ZrCoCu [Cmcm], (010) surface by ML-r²SCAN → surface energy per unit area 1.92 J/m²